Estimates from a network trained on simulations for materials that may not exist (not calculations)

DyPtTl$_2$ (P4/nmm, #129); ML-DFT-r2SCAN; imaginary part of the dielectric constant due to interband transitions at 1.25 eV 32.6
HfMoTaV (Imm2, #44); ML-DFT-r2SCAN; imaginary part of the dielectric constant due to interband transitions at 1.25 eV 33.8
ordered Y$_3$PdTe$_{0.5}$Se$_{1.5}$ (C2/m, #12); ML-r2SCAN+rVV10; imaginary part of the dielectric constant due to interband transitions at 1.25 eV 13.3
Sn2Ru2Ce (I4/mmm, #139); ML-DFT-r2SCAN; imaginary part of the dielectric constant due to interband transitions at 1.25 eV 21.2
Al$_{13}$Ge$_3$Pt$_3$Rh$_{15}$Sr$_6$ (P2/m, #10); ML-DFT-r2SCAN; imaginary part of the dielectric constant due to interband transitions at 1.25 eV 27.1
BaCo$_5$Ni$_2$ (Immm, #71); ML-DFT-r2SCAN; imaginary part of the dielectric constant due to interband transitions at 1.25 eV 34.0
Ag$_3$Se$_2$Sr$_2$ (P$\bar{4}$m2, #115); ML-DFT-r2SCAN; imaginary part of the dielectric constant due to interband transitions at 1.25 eV 3.31
F$_2$GaSeSn (P4/mmm, #123); ML-DFT-r2SCAN; imaginary part of the dielectric constant due to interband transitions at 1.25 eV 2.70
Cu$_8$GeOsSi (Imm2, #44); ML-DFT-r2SCAN; imaginary part of the dielectric constant due to interband transitions at 1.25 eV 32.8
Ag$_6$BaGe$_2$ (P4/mmm, #123); ML-DFT-r2SCAN; imaginary part of the dielectric constant due to interband transitions at 1.25 eV 23.3
Cu$_3$La$_2$PtSn$_4$ (P$\bar{4}$m2, #115); ML-DFT-r2SCAN; imaginary part of the dielectric constant due to interband transitions at 1.25 eV 20.0
LaRh$_4$Sn$_3$Yb (P$\bar{3}$, #147); ML-DFT-r2SCAN; imaginary part of the dielectric constant due to interband transitions at 1.25 eV 26.2
NiPdGe2 (Amm2); ML-DFT-r2SCAN; imaginary part of the dielectric constant due to interband transitions at 1.25 eV 24.7
Ni$_2$Pt$_3$Rh$_4$ (Immm, #71); ML-DFT-r2SCAN; imaginary part of the dielectric constant due to interband transitions at 1.25 eV 53.7
CoMg$_4$MoPd$_9$Pt$_9$ (P4$_2$/mmc, #131); ML-DFT-r2SCAN; imaginary part of the dielectric constant due to interband transitions at 1.25 eV 47.7
AgFeTl$_4$ (P2/m, #10); ML-r2SCAN+rVV10; imaginary part of the dielectric constant due to interband transitions at 1.25 eV 40.9
AgCo$_{14}$Cu$_2$Sc$_2$ (Pnma, #62); ML-DFT-r2SCAN; imaginary part of the dielectric constant due to interband transitions at 1.25 eV 36.1
MgNiPSr (R3m, #160); ML-r2SCAN+rVV10; imaginary part of the dielectric constant due to interband transitions at 1.25 eV 12.2
Cr$_4$MnV$_5$ (P4/mmm, #123); ML-DFT-r2SCAN; imaginary part of the dielectric constant due to interband transitions at 1.25 eV 14.2
Ge$_2$IrZn (Pmn2$_1$, #31); ML-DFT-r2SCAN; imaginary part of the dielectric constant due to interband transitions at 1.25 eV 16.9
Ag$_5$Cu$_5$Sc$_8$Sr$_2$ (I$\bar{4}$, #82); ML-DFT-r2SCAN; imaginary part of the dielectric constant due to interband transitions at 1.25 eV 24.9
Ir$_2$LaLu$_2$Mg$_3$Rh (Amm2, #38); ML-DFT-r2SCAN; imaginary part of the dielectric constant due to interband transitions at 1.25 eV 33.4
Ba$_4$In$_6$N$_3$Sr$_2$Ti$_6$ (P3m1, #156); ML-DFT-r2SCAN; imaginary part of the dielectric constant due to interband transitions at 1.25 eV 21.7
Nb$_2$PdRu$_8$ (P4/mmm, #123); ML-DFT-r2SCAN; imaginary part of the dielectric constant due to interband transitions at 1.25 eV 57.3
La4As2Se (R-3m); ML-r2SCAN+rVV10; imaginary part of the dielectric constant due to interband transitions at 1.25 eV 9.3
Pd$_5$Sn$_2$Y$_2$ (P4/mmm, #123); ML-DFT-r2SCAN; imaginary part of the dielectric constant due to interband transitions at 1.25 eV 29.5
As$_7$Nb$_7$Sb$_2$TcTi$_7$ (C222, #21); ML-DFT-r2SCAN; imaginary part of the dielectric constant due to interband transitions at 1.25 eV 34.8
PdRhVZn (Cm, #8); ML-DFT-r2SCAN; imaginary part of the dielectric constant due to interband transitions at 1.25 eV 39.4
In$_2$Pt$_2$V$_3$ (Cmmm, #65); ML-DFT-r2SCAN; imaginary part of the dielectric constant due to interband transitions at 1.25 eV 32.7
Nb3AuZn2 (P4/mmm); ML-DFT-r2SCAN; imaginary part of the dielectric constant due to interband transitions at 1.25 eV 27.3
Au$_2$Ca$_5$In$_2$ (Cmce, #64); ML-DFT-r2SCAN; imaginary part of the dielectric constant due to interband transitions at 1.25 eV 23.2
MgTi3Ni12 (Fdd2); ML-DFT-r2SCAN; imaginary part of the dielectric constant due to interband transitions at 1.25 eV 47.8